Machine-learning estimates, not calculations

Crystal  Theory  Remark  Work of separation [J/m²]
cubic HfRu(100) grown on orthorhombic Ba2PdF6(100)  surrogate r2SCAN+rVV10  this method failed a lab check: work of separation  1.75